Values estimated by a neural network for real and hypothetical materials

PuUFeH2Cl8 (Cccm), calculated at 300 K by ML-r²SCAN+U+rVV10 -> isotopically pure lattice thermal conductivity 1.0 W/(m K)
Mg3FePd12 (P4/mmm) by ML-DFT-r2SCAN -> plasma frequency 4.7 eV